These calculated values have been blurred a little, so none is exact.

Note on the (Si(Al)–Ca(Al)) defect complex in α-Al2O3 (No. 167): metastable (2-/3-) triple acceptor level above the valence band with approximate r2SCAN is about 6.9 eV.
Property: (0/-) acceptor level above the valence band; system: the (Zn(Ga)–Li(Ga)) defect complex in beta-Ga2O3 (No. 12); approximate PBE0 value: about 2.08 eV.
The approximate HSE06 data give the binding energy of the complex ((Ge(La)–Zr(La))[2+] from Ge(La)[+] + Zr(La)[+], energy cost of separating the pair) for Ge on La's site next to Zr on La's site in hexagonal La2O3 (P-3m1) as 0.74 eV.
Approximate PBE0 metastable (-/2-) double acceptor level above the valence band for the (H(i)–C(Al)) defect complex in α-Al2O3 (No. 167) (remark: C_Al–H_i(-2) has rearranged away from the named sites): 6.05 eV.
In the case of As_Ge in the amorphous layer of the a-Ti0.50(Si,Ge)0.50/Si0.5Ge0.5 contact (sample 11, site 3, neighbors: 1 Ti + 3 Ge), the electron barrier height shift from approximate r²SCAN (VASP, unrelaxed) is about -0.08 eV.
The approximate PBE0 result for the (+/0) donor level above the valence band of In on Ga's site next to interstitial O in beta-Ga2O3 (C2/m) is about 1.59 eV.
In approximate r2SCAN, the binding energy of the complex ((Be(Ga)–Cd(Ga))[2-] from Be(Ga)[-] + Cd(Ga)[-], energy cost of separating the pair) associated with the (Cd(Ga)–Be(Ga)) defect complex in Ga1 N1 is about -0.9 eV.
Question: For the Pca21 ZrO2(100)/Cmc21 Si2N2O(110) heterojunction, what is the conduction band discontinuity ΔEc (positive if higher in the film) in approximate r²SCAN+rVV10 with HSE06 band edges? Answer: -2.3 eV.
Turning to O as an interstitial at the interface of Si0.5Ge0.5 on Ge(001) (1.55×10¹⁴ per cm²) (remark: the alloy is an ordered stand-in), the approximate HSE06 site energy inside Si0.5Ge0.5 with respect to that inside Ge amounts to about -1.8 eV.
The energy of partitioning from GaAs into Al0.5Ga0.5As for Be substituting for Al or Ga at the Al0.5Ga0.5As/GaAs(001) interface (1.56×10¹⁴ per cm²), according to approximate r2SCAN, is about 0.20 eV.
With exchange and correlation described by approximate HSE06, the binding energy of the complex ((F(O)–N(O))[-] from F(O)[0] + N(O)[-], energy cost of separating the pair) for the (N(O)–F(O)) defect complex in monoclinic ZrO2 is -0.17 eV.
